A fitted model's guesses for real and hypothetical materials:

| crystal | space group | method | remark | result |
|---|---|---|---|---|
| a-Al2O3 covered by TaSc | - | ML-r2SCAN | a learned potential made the glass | W_sep (unrelaxed) 4.06 J m⁻² |
| Cs10SeCl3F24 | Fdd2 | ML-r²SCAN and HSE06 | - | static ε_r 6.8 |
| NaBeSb | P6_3/mmc, no. 194 | ML-r2SCAN | - | m_e* 0.60 mₑ |
| Zn7Ni11In2 | Pmm2, no. 25 | ML-r2SCAN | - | formation energy -0.14 eV per atom |
| HfCu2Ga3 | Cmmm, no. 65 | ML-r2SCAN | - | formation energy -0.27 eV per atom |
| Ti3In | P6_3/mmc, no. 194 | ML-r2SCAN | - | shear modulus of elasticity 53 GPa |
| interface of In0.1875Al0.0625Ga0.75As with InAlAs (6.25% In), (001) orientation, at the in-plane lattice constant of Al0.3125Ga0.6875As | - | ML-HSE06 + SOC | this method failed a lab check | conduction band step from the first layer to the second layer 0.27 eV |
| tetragonal La2O2Te(102) deposited on cubic BAs(110) | - | ML-r²SCAN+rVV10 with HSE06 band edges | - | valence band step from the substrate to the film 0.60 eV |
| two-layer CuC2S2O6F6 slab | - | ML-r²SCAN+rVV10 | this method failed a lab check | work of separation 0.162 J m⁻² |
| Zr2CoSi2Pt4 | R3m | ML-r2SCAN | - | ω_p 2.27 eV |
| Rh(100)/1L-PdSe2 | - | ML-r²SCAN+rVV10 | - | W_ad (unrelaxed) 3.09 J m⁻² |
| TaCr2La6 | P6/mmm | ML-r2SCAN | - | compression modulus 37.1 GPa |